Approximate values from a learned model for materials that may not exist (not calculations):

At the ML-r2SCAN level, CaNdNi<sub>6</sub> in P3m1 shows a room-temperature resistivity of 31.4 μΩ-cm.